- hexagonal BiGa3O6 (P63/mmc): ML-HSE estimated VBM–CBM gap 3.61 eV
- amorphous Al41N39H14C6 at 2.497 g/cm³: ML-r²SCAN (remark: a learned potential made the glass) static dielectric constant 7.6
- tetragonal Ca3Ti3Fe6Co20 (P4/mmm): ML-r²SCAN bulk modulus K 127 GPa
- tetragonal SrCo2P2 (I4/mmm): ML-r²SCAN bulk modulus K 93 GPa
- In0.5625Al0.1875Ga0.25As/Al0.5Ga0.5As0.375Sb0.625, pseudomorphic on InAs(001): ML-HSE06+SOC (remark: this method failed a lab check) barrier height for electrons going from the first layer to the second layer 0.80 eV
- Td-WTe2/ML ZrS2 junction: ML-r2SCAN+rVV10 unrelaxed separation energy per unit area 0.27 J/m^2
- orthorhombic Rb4Np3ZrS8 (Amm2): ML-HSE estimated VBM–CBM gap 0.00 eV
- Ag2PtTiO5 (Cmm2): ML-r²SCAN formation energy per atom -1.32 eV per atom
- P63/mmc CuAlO2(11-20) on R-3c Ni3C(11-23): ML-r2SCAN+rVV10 (remark: this method failed a lab check) work of separation W_sep 2.01 J/m^2
- hexagonal ruthenium diselenide (RuSe2) (P63/mmc), antisite Se on the Ru sublattice: ML-DD-RSH-CAM (remark: further charges may be stable) (0/-) level relative to the valence band maximum 0.93 eV
- Fm-3m Pt(111)/P4/nmm BiOCl(001) stack, coincidence cell 2: ML-r2SCAN+rVV10 with HSE06 band edges (remark: this method failed a lab check) Schottky barrier Φn 0.19 eV
- triclinic CuC3N3H4Cl (P-1): ML-r2SCAN+rVV10 bulk modulus K 23.3 GPa
- hexagonal BaAl2Zn3(11-20) (P6/mmm): ML-r²SCAN work function 3.40 eV
- tetragonal Nd2ZnO4 (P42/ncm): ML-r²SCAN me* 0.55 m_0
- amorphous 78SiO2·12.2Al2O3·9.8Y2O3: ML-r2SCAN with HSE06's shift (remark: a learned potential made the glass; this method failed a lab check) estimated E_Tauc 6.60 eV
- amorphous SiO2/HfO2 with an oxide layer of 50% B and 50% Pa: ML-r²SCAN (remark: a learned potential made the glass; this method failed a lab check; the HfO2 is largely crystalline) ΔVT -0.238 V